dibarium titanate [#14], titanium-site aluminum ($\mathrm{Al_{Ti}}$) by ML-r2SCAN with HSE06 band edges (remark: further charges may be stable) => transition level above valence band (0/-1) 1.4 eV
Fe$_{5}$O$_{6}$ [#12] by ML-r2SCAN+U+rVV10 => estimated band gap 0.8 eV
non-crystalline (B$_{2}$O$_{3}$)$_{0.355}$(Al$_{2}$O$_{3}$)$_{0.258}$(MgO)$_{0.387}$ by ML-r2SCAN meta-GGA (remark: a learned potential made the glass) => static dielectric constant 6.5
Ca$_{3}$Zn on an amorphous HfO$_{2}$ substrate by ML-r2SCAN meta-GGA (remark: a learned potential made the glass; this method failed a lab check) => effective work function 3.2 eV
BaCoOsO$_{6}$ [#174] by ML-r2SCAN+U => estimated band gap 0.6 eV
Sc$_{8}$AuAl$_{2}$ [#12] by ML-r2SCAN meta-GGA => estimated band gap 0.0 eV
CsScH2As2O8 [P-1] by ML-r2SCAN meta-GGA => estimated band gap 4.9 eV
HfGe/diamond(001) Schottky junction by ML-r2SCAN with HSE06 band edges (remark: this method failed a lab check) => electron barrier 3.9 eV